Estimates, from a fitted model

Columns: ML-estimated band gap E_g [eV]; ML-estimated H_V [GPa]; ML-estimated elastic modulus E [gigapascals]
Sr2YInTe5 | 1.4 1.8 44
KLa(Te2O5)2 | 3.7 3.4 54
NSiO6 | 4.5 2.0 31
MgAg2SnS4 | 2.2 1.9 43
FeHoSe3 | 0.56 2.5 74
WSe1.52Te0.48 | 1.4 3.5 80
Al0.08In0.92P | 1.6 4.9 90
Ag2In2SnSe6 | 1.3 1.6 39
CoPSe3 | 1.4 2.9 51
Rb6MnTe3.99Se0.01 | 2.5 0.55 18
Fe2CoIrO6 | 0.9 9 180
TbKSiS4 | 3.5 2.5 40
Hf0.9Fe0.1S2 | 1.7 3.1 67
KH3As2O7 | 4.9 2.1 45
RbTa0.97Sb0.03Se2O7 | 4.3 3.0 57
MgGa2SiS6 | 3.7 4.5 62